Ba2IrPtSi2 (space group P2_1) was studied in ML-DFT (r2SCAN), where its bulk modulus K equals 68 GPa.

Zr2AlP2 (space group Immm) was studied in ML-DFT (r2SCAN), where its bulk modulus K equals 128 GPa.

Within ML-DFT (PBEsol), Al4GeO8 (space group P2) is found to have a bulk modulus K of 192 GPa.

Rb2ReH9 (space group P-62m) was studied in ML-DFT (r2SCAN), where its bulk modulus K equals 16.6 GPa.